Machine-learning estimates for possibly hypothetical materials

MnRu3 in I4/mmm, (114) face
functional: ML-r²SCAN
surface energy: 2.46 J/m²

β-Ga0.5Al1.5O3/β-Ga1.25Al0.75O3 heterojunction, pseudomorphic on β-Ga2O3(001)
functional: an ML model of a dielectric-dependent hybrid + SOC
remark: this method failed a lab check
electron barrier from the first layer into the second: -0.64 eV

a-Si0.84Sr0.16OxNy (N/(N+O) = 0.29)
functional: ML-r²SCAN
remark: a learned potential made the glass
formation energy: -2.37 eV/atom

Zn2Pd3O8 in P4_332, (221) face
functional: ML-r²SCAN
ionization potential: 6.23 eV

ScSiTe3 in P-31m, interstitial Li, in the growth that favours it most
functional: ML-r2SCAN+rVV10 with HSE06 band edges
remark: further charges may be stable
formation energy with Fermi level in mid gap: 0.10 eV

LaY2Cu4Mg2 in C2/m
functional: ML-r²SCAN
plasma frequency: 3.32 eV

Cs2KInH6 in Fm-3m
functional: ML-r²SCAN
mean electron mass: 0.37 electron masses

V7B4C4 in Immm
functional: ML-r²SCAN
plasma frequency: 3.35 eV

a-Ge24In21S4Se51
functional: ML-r²SCAN
remark: a learned potential made the glass
static dielectric constant: 18.8

AuCu3 on N-terminated diamond(111)
functional: ML-r²SCAN
interface energy: 4.61 J/m²

a-Ge0.55Si0.45OxNy (N/(N+O) = 0.21)
functional: ML-r2SCAN+rVV10
remark: a learned potential made the glass
formation energy: -1.90 eV/atom

CuAl5Te4S4 in P2_1, (101) face
functional: an ML model of the study of adsorption in HSE06+D4 (starting from r2SCAN's structures)
adsorption energy of H by HSE06+D4: -0.07 eV